ML estimates (not first-principles results):

We ran ML-HSE06 on B2SiO4S [Pbcm] and found that its estimated band gap is 5.4 eV.

When Rb2Ti2Se5 [C2/m] is calculated with ML-HSE06, the estimated band gap is 1.5 eV.